Estimates, from a fitted model

Each compound, then its ML-estimated bandgap [eV]
CsTiPO5 | 3.30
Nd0.77Lu0.23MnO3 | 1.20
RbTb₉(Cd₂Se₉)₂ | 1.90
CdSi₂ | 0.90
Ta₂Ti₂PbO₁₁ | 3.03
Li₀.₉₈Na₀.₀₂AlSe₂ | 4.18
CdO₀.₂S₀.₈ | 2.16
Ba0.8Sr3.2Ge3O9Cl2 | 4.77
TiCl₂O | 2.93
RbGa0.75Cr4.25S8 | 1.19
AlBIn2N4 [F-43m] | 2.62
Ca₀.₉₆Mg₀.₀₄Sb₂O₆ | 4.17
Rb₂H₂SeO₅ | 5.24
Ni0.26Zn0.74O | 3.42
Cs5NCl2 | 1.45
Pb₂.₄Na₀.₆O₄ | 2.14
CdSc2Te4 | 0.80
Li₂S₄SiZn | 3.96
CdCu₂O₃ | 1.17
FeCrO₄ | 1.16
CaAl₁.₉₉Ga₀.₀₁S₄ [Fddd] | 4.74
BiS₀.₈₄Se₀.₁₆I [Pnma] | 1.47
NaIO₂F | 4.00
Ba₂AsBiSe₅ | 1.20
As0.2Sb1.8Te3 [R-3m] | 0.30
Cd₀.₉Ga₀.₁O | 2.65
KInI₄O₁₂ | 4.17
In1.97Sn0.03O3 | 3.47
Sr₃In₂P₄ [Pnnm] | 1.33
GeAsF | 1.97
Na0.75Ag0.25F | 5.27
CsZn0.6Mn1.4B3S7 | 2.83